Calculated results with some random noise added

With approximate HSE06, we obtain for the F(O)-V(O) associate in quartz (silicon(IV) oxide) (space group P3_221) a transition level below conduction band (+1/0) of 2.56 eV.